These calculated values have been blurred a little, so none is exact.

For the vacancy–N complex (VO–NO) in hexagonal lanthana (remark: a level of N_O–v_O may be missing), the (4+/2+) CTL below the CBM expected from approximate HSE06 hybrid DFT is about 3.47 eV.
Next is the H–vacancy complex (H_i–v_Ti) in anatase titania, where approximate HSE06 hybrid DFT puts the metastable (-/2-) CTL below the CBM at about 1.9 eV.
Going by approximate HSE06 hybrid DFT, the pair binding energy (energy released on pairing) for neutral defects for the Ta–Sr complex (TaHf–SrHf) in polar orthorhombic hafnia (#29) should be about 4.0 eV.
Here the (-/2-) CTL above the VBM for the O–vacancy pair (VC–OC) in diamond (carbon) is given by approximate HSE06 hybrid DFT as about 4.67 eV.
The approximate r²SCAN+rVV10 with HSE06 band edges result for the conduction-band edge of Li2CeN2 above that of BP of the trigonal Li2CeN2(0001)/cubic boron phosphide (111)B heterojunction is about -0.9 eV.
[approximate r²SCAN (VASP, relaxed)] The electron injection barrier shift for the arsenic interstitial at site 3 (4 Ti and 4 Si neighbours) in an amorphous Ti0.50Si0.50 contact layer on silicon (sample 17) is -0.2 eV.
When the cubic zinc sulfide (100)/t-ZrO2(100) heterojunction is treated with approximate r²SCAN+rVV10 with HSE06 band edges, the conduction-band edge of ZnS above that of ZrO2 is 0.12 eV.
